{"compound": "amorphous W40B51H9 (at.%, mass density 2.849 g cm⁻³)", "method": "ML-DFT-r2SCAN", "remark": "a learned potential made the glass", "DC dielectric constant": 16.3}
{"compound": "amorphous (HfO2)0.71(Al2O3)0.213(Ta2O5)0.077", "method": "ML-DFT-r2SCAN", "remark": "a learned potential made the glass", "DC dielectric constant": 15.9}
{"compound": "amorphous (ZrO2)0.426(TeO2)0.328(Al2O3)0.093(TiO2)0.153", "method": "ML-DFT-r2SCAN", "remark": "a learned potential made the glass", "DC dielectric constant": 18.2}
{"compound": "amorphous Hf0.56Al0.44O1.295N0.324", "method": "ML-DFT-r2SCAN", "remark": "a learned potential made the glass", "DC dielectric constant": 16.2}
{"compound": "amorphous Sn33Te48S19", "method": "ML-DFT-r2SCAN", "remark": "a learned potential made the glass", "DC dielectric constant": 34.8}
{"compound": "amorphous Si0.65Al0.35O0.875N0.633", "method": "ML-DFT-r2SCAN", "remark": "a learned potential made the glass", "DC dielectric constant": 7.32}
{"compound": "amorphous As37Sb26Se37 (at.%)", "method": "ML-DFT-r2SCAN", "remark": "a learned potential made the glass", "DC dielectric constant": 21.7}
{"compound": "amorphous Ge17Se54Te29", "method": "ML-DFT-r2SCAN", "remark": "a learned potential made the glass", "DC dielectric constant": 13.7}